These calculated values have been blurred a little, so none is exact.

Approximate PBE0 | W replacing Hf paired with Si replacing Hf in HZO (No. 7, ordered alloy phase) (remark: some electrons of Si_Hf–W_Hf(-3) may be the host's own; some electrons of Si_Hf–W_Hf(-6) may be the host's own; Si_Hf–W_Hf(-6) may not be converged; the host may rearrange around Si_Hf–W_Hf(-6)) | ε(3−/6−) − E_v | about 5.9 eV
Approximate PBE0 ε(+/0) − E_v for Y on Hf's site next to a vacancy of O in HfZrO4 (Pc, an ordered alloy): about 4.9 eV.
For reference, the approximate HSE pair binding energy (positive = bound) for neutral pair from neutral constituents for O replacing N paired with Ge replacing Ga in gallium nitride is about 0.03 eV.
When F on O's site next to a vacancy of O in cubic Sc2O3 (Ia-3) is treated with approximate PBE0, the ε(2+/+) − E_v is about 4.50 eV.
With the approximate HSE functional, the ε(+/−) − E_v for an interstitial H atom paired with Sr replacing Hf in ferroelectric orthorhombic hafnium oxide (remark: the host may rearrange around Sr_Hf–H_i(+1)) works out to about 1.59 eV.
In the case of antimony replacing silicon at site 4 (surrounded by 2 Ti and 3 Si) in atomic plane 2 of sample 23 of an amorphous Ti₀.₅₀Si₀.₅₀ contact on silicon, the ΔΦ_Bn from approximate r2SCAN (VASP, relaxed, force limit: 0.01) is -0.36 eV.
For Si migration by the vacancy mechanism in Al2O3 (C2/m, θ-phase, on Al's site, paired with a vacancy of Al, charge -2), the energy of the highest-lying transition state in which the impurity atom moves expected from approximate r²SCAN is about 3.10 eV.
Density functional theory with approximate r2SCAN+rVV10 with HSE06 band edges puts the valence band offset ΔE_v (positive if lower in the top layer) for 1L-W₀.₇₅Mo₀.₂₅S₂/1L-PtTeS (remark: this method failed a lab check: barrier for holes) at -0.44 eV.
Modelling the Si₀.₇₅Ge₀.₂₅/Si(110) interface containing Na interstitials (1.19×10¹⁴ cm⁻²) (remark: the alloy is an ordered stand-in) with approximate r²SCAN, one finds that the interfacial segregation energy relative to bulk Si₀.₇₅Ge₀.₂₅ is 0.04 eV.
For the metastable ε(−/2−) − E_v of Lu replacing Hf paired with In replacing Hf in monoclinic hafnium oxide (No. 14), approximate r²SCAN yields about 0.5 eV.
For reference, the approximate r²SCAN E_mig for 3D diffusion for Ru migration by the interstitial mechanism in ZnSe (F-43m, zinc-blende, charge 0, unpaired electrons: 2) is about 1.0 eV.
For La replacing Zr paired with Al replacing Zr in HZO (No. 7, ordered alloy phase) (remark: the host may rearrange around Al_Zr–La_Zr(0)), approximate PBE0 gives the ε(0/2−) − E_v as 2.2 eV.
Going by approximate r²SCAN, the energy of the highest-lying transition state in which the impurity atom moves for vacancy-mediated In diffusion on the Ta sublattice in tantalum (No. 229, bcc) should be 0.5 eV.
For 1L-LaOCl/1L-PtTe₂, the approximate r2SCAN+rVV10 with HSE06 band edges conduction band offset ΔE_c (positive if lower in the bottom layer) is about 1.8 eV.
The ΔΦ_Bn that approximate r2SCAN (Ansatz, unrelaxed) assigns to wide sample 3 of the a-Ti₀.₅₀(Si,Ge)0.50/Si₀.₅Ge₀.₅ contact stack with B in place of Ge in the film (site 3, coordination shell of 4 Ti and 3 Si) is about -0.16 eV.
With approximate HSE, the interfacial segregation energy relative to bulk In₀.₅Ga₀.₅As for substitutional Cd on the Ga or In site at the In₀.₅Ga₀.₅As/InP(001) heterointerface (1.43×10¹⁴ cm⁻²) is about 0.0 eV.
